Within ML-r2SCAN+rVV10 with HSE06 band edges, the Tl(0001)/1L BiOCl junction (remark: this method failed a lab check) is found to have an n-type Schottky barrier height of -0.42 eV.